{"formula": "Si0.03125Ge0.96875/Ga on Si0.5Ge0.5(001)", "xc": "ML-HSE06 with spin–orbit coupling", "remark": "this method failed a lab check", "CBO (second layer − the first layer) [eV]": -0.05}
{"formula": "amorphous Si₀.₇₃Ta₀.₂₇O₁.₅₈N₀.₃₇", "xc": "ML-r²SCAN+rVV10", "remark": "a learned potential made the glass", "formation energy per atom [eV per atom]": -2.54}
{"formula": "ZrCo4B4", "sg": "P42/nmc", "xc": "ML-DFT-r2SCAN", "bulk resistivity at room temperature [μΩ-cm]": 51}
{"formula": "monoclinic Na₂ZnZrSe₄ (sodium zinc zirconium selenide)", "sg": "Cm", "case": "(201) slab", "xc": "ML-r²SCAN+rVV10", "valence band maximum below the vacuum level [eV]": 4.96}